Q: What does ML-r2SCAN with HSE06's shift give for melt-quenched amorphous Ge10.6Ga9.9P8.9B4.8O65.7 (remark: a learned potential made the glass; this method failed a lab check)?
A: The refractive index at 633 nm is 1.615.

Task: estimate the ML-r²SCAN result for Ca10(KO4)6Te in P-3, #147 (evaluated at temperature T = 300 K).
Answer: lattice thermal conductivity (c) 1.81 W/(m K)